Estimated by a model fitted to DFT

the NbSe2 (0001)/MoGe2 (100) interface was studied in ML-r2SCAN+rVV10, where its work of separation per unit area equals 0.95 J/m².
Within ML-r2SCAN+rVV10, the BaAg2 (121)/cubic NbN (100) interface is found to have a work of separation per unit area of 1.16 J/m².